Approximate values from a learned model for materials that may not exist (not first-principles results).

Formula	Symmetry	System	Functional	Remark	Result
BaZn(BO3)F	P-6	Si on B's site	ML-DD-RSH-CAM	further charges may be stable	transition level above valence band (0/-1) 5.71 eV
B2Pd5Sc2Si	P4/mbm	B–Si exchange defect, charge: 0	ML-DFT-r2SCAN	-	energy to exchange two nearby atoms 1.57 eV
H6N3NaSn	P21/c	-	ML-r2SCAN+rVV10	-	shear modulus 6.6 GPa
Bi2Se3O10(100) deposited on Ru(0001)	-	-	ML-r2SCAN+rVV10	this method failed a lab check	work of separation 2.03 J/m²
GeSSe	P63mc	S–Se exchange defect, charge: 0	ML-r2SCAN+rVV10	-	energy to exchange two nearby atoms -0.11 eV
GaBF4	I-42m	-	ML-DFT-r2SCAN	-	hole mass 2.84 m_e
HgReCl6	P-31c	-	ML-r2SCAN+rVV10	-	electron effective mass 5.6 m_e
CaNi2O6U	P21/c	-	ML-DFT-r2SCAN	-	mean lattice thermal conductivity with one isotope of each element at 300 K by the Boltzmann equation in r2SCAN 4.4 W/(m K)
70ZnO–21SiO2–9ZrO2 glass (mol%)	-	-	ML-DFT-r2SCAN	a learned potential made the glass	static dielectric constant 11.6
Ni in Rh at 650 K	-	-	ML-DFT-r2SCAN	-	free energy of segregation to grain boundaries -0.21 eV
Cr3Cs3Se2Te	P321	-	ML-r2SCAN and r2SCAN+rVV10	-	electronic permittivity 6.48
Ga2IrY	Cmcm	-	ML-DFT-r2SCAN	-	estimated band gap 0.00 eV
amorphous SiO2/HfO2 with a mixed-oxide dipole layer (50% Cs, 50% Nb)	-	-	ML-DFT-r2SCAN	a learned potential made the glass; this method failed a lab check; the HfO2 is largely crystalline	threshold shift -1.214 V
Mo2Ni6O17Ta2	R32	-	ML-r2SCAN+U	-	bulk modulus 96 GPa
TaRu/3C-SiC(001)	-	-	ML-r2SCAN with HSE06 band edges	this method failed a lab check	electron barrier 0.62 eV
AsS	P-3m1	(02-21) facet	ML-r2SCAN+D4	-	surface energy 0.22 J/m2